Compound & Symmetry & Functional & Formation energy per atom [eV atom⁻¹] \\
\hline
Ga$_{2}$CuLiS$_{4}$ & No. 82 & ML-HSE06+D3 & -0.9 \\
Y3Mg3V2O12 & Ia-3d & ML-r2SCAN+U & -3.2 \\
Sn$_{2}$BeMgP$_{4}$ & No. 82 & ML-DFT-r2SCAN & -0.3 \\
CdAg$_{2}$SiS$_{4}$ & No. 7 & ML-r2SCAN+rVV10 & -0.6 \\
Ba4Nb2O9 & P321 & ML-r2SCAN+U & -3.2 \\
Pd$_{3}$HgBa$_{2}$S$_{3}$Br$_{2}$O$_{14}$ & No. 158 & ML-DFT-r2SCAN & -1.5 \\
AuBa$_{8}$Sb$_{5}$ & No. 82 & ML-r2SCAN+rVV10 & -1.2 \\
TcMoCsO$_{7}$ & No. 36 & ML-r2SCAN+U+rVV10 & -1.8 \\